Approximate values from a learned model for known or invented materials (not calculations):

Crystal, Space group, Functional, Predicted band gap with spin-orbit coupling [eV]
Fe3Be2Li18AsN15, Cmce, ML-HSE06, 2.1
Mo2YLiO8, P1, ML-HSE06, 4.6
Ta3SeI7, P6_3mc, ML-HSE06, 1.2
In3LaS6, R3, ML-HSE06, 1.9